Formula, Space group, Case, Theory, Remark, Transition level above valence band (0/-1) [eV]
Se₄SiZn₂, Pnma, Se-on-Si antisite defect (Se(Si)), ML-r2SCAN with HSE06 band edges, further charges may be stable, 1.75
Cd₂Ga₄P₄S₄Si, P-4, vacancy on the Ga sublattice (V(Ga)), ML-HSE06, further charges may be stable, 0.94
AgAlSe₄Zn₂, I-42m, vacancy on the Al sublattice (V(Al)), ML-HSE06, further charges may be stable, 0.94
AsGa, P6₃mc, C substituting for As (C(As)), ML-HSE06, further charges may be stable, 0.04
Cd₂Cs₂LaS₆Y, Cmc2₁, La-on-S antisite defect (La(S)), ML-r2SCAN+rVV10 with HSE06 band edges, further charges may be stable, 2.64
GaAlN2, I-42d, W on Ga's site, ML-HSE06, further charges may be stable, 4.20
Ir₂Si₂TaV, Pm, vacancy on the vanadium sublattice (v(V)), ML-r2SCAN with HSE06 band edges, further charges may be stable, 0.74
AlPS₄, P-42c, N substituting for S (N(S)), ML-HSE06, further charges may be stable, 1.15
Ge4SeS3, P-1, Cl on Se's site, ML-r2SCAN+rVV10 with HSE06 band edges, further charges may be stable, 1.37
BaCa₅Te₆, C2/m, Li substituting for Ca (Li(Ca)), ML-r2SCAN+rVV10 with HSE06 band edges, further charges may be stable, 0.12
S₄TiZr, P-1, Al substituting for Ti (Al(Ti)), ML-r2SCAN with HSE06 band edges, further charges may be stable, 0.18
BNa₃P₂, P2₁/c, Si substituting for B (Si(B)), ML-DD-RSH-CAM, further charges may be stable, 1.96